Estimates, from a fitted model

# ML-estimated band gap [eV]; ML-estimated melting point [kelvins]; ML-estimated thermal conductivity k [W m⁻¹ K⁻¹]; ML-estimated Debye temperature [K]; ML-estimated atomic volume Ω [Å³ per atom]
Se0.25S0.75 | 2.26 391 2.02 168 25.5
TiCr2O8 | 1.82 964 3.23 384 13.87
Pt3K2Se4 | 1.55 1085 1.65 124 25.7
Ga3SiRb3Se8 | 2.59 1000 0.68 170 29.3
Y0.9Ho0.1AgTe2 | 1.21 1366 0.75 190 29.1
CoBr | 2.18 899 3.02 168 21.9
EuP2BiO8 | 2.93 1432 2.93 380 12.74
CuCa2Na3Te2Cl5 | 2.66 864 0.79 226 26.0